Read every value below as a machine-learned estimate of what the stated method would give, not as a calculation or measurement. Some random noise has been added.

Question: For litharge-type SnO containing the C_O substitutional defect and the In_Sn substitutional defect as nearest neighbours, what is the pairing energy (isolated neutral defects minus neutral pair, positive if bound) in ML-HSE06? Answer: 0.12 eV.
Within the ML-r2SCAN approximation, the segregation energy (best interface site versus semiconductor bulk, negative values favour pile-up) for a single Be atom replacing Si at the junction of Sn and Si(110) (remark: an idealized interface) takes the value about -1.1 eV.
If ML-r2SCAN+rVV10 is used for an interface holding B at 7.3 atoms per nm² between Pd(001) and PdCoO2(01-12) (delafossite structure) (remark: this method has passed no lab check, and failed one on pairs that react), the resulting impurity-modified work of separation is 2.0 J/m².
Within the ML-HSE06 approximation, the pairing energy (isolated neutral defects minus neutral pair, positive if bound) for the 1NN complex of Ca on the Zn sublattice with one P atom in place of a host Zn atom in ZnS takes the value 0.6 eV.
We report the ML-HSE06 neutral-pair binding energy for a single Mo interstitial with interstitial Ru as its nearest neighbour in ZrSiO4 (I41/amd) as 1.1 eV.
The value we adopt for the ML-HSE06 defect-defect binding energy of In at a site normally held by Si paired with a single C interstitial at nearest-neighbour distance in SiGe (remark: all defects neutral) is 0.9 eV.
As for interstitial Al directly beside an interstitial O atom in zinc-blende GaAs, the pair binding energy (energy of the isolated neutral defects minus that of the neutral pair) with ML-HSE06 comes out at 1.85 eV.
[ML-r2SCAN] The segregation energy for a single Mg atom replacing Ge at the interface of HfSn on Ge(001) (remark: an idealized interface) is -1.88 eV.
Next is the Ta5Si3 (relaxed from COD 1528331)/Si(111) interface with a substitutional Ga atom (remark: an idealized interface), where ML-r2SCAN puts the segregation energy per dopant atom at -1.1 eV.
The ML-r2SCAN data give the bulk-to-interface segregation energy for N on a host lattice site at the boundary between SiGe(001) and a film of amorphous SrO (remark: an idealized interface; a learned potential made the glass) as about -1.80 eV.
For an overlayer of In(101) on corundum-type Al2O3(0001) with 8.9 atoms of N per square nanometre at the buried interface (remark: not checked against measurements), the work of separation (relaxed, with the impurity staying on whichever surface gives the lower energy) expected from ML-r2SCAN is 0.9 J/m2.
For the complex binding energy (sum of the two neutral formation energies minus that of the neutral pair) of Cu on the Al sublattice next to a single Te atom replacing O in α-Al2O3, ML-HSE06 yields 2.8 eV.
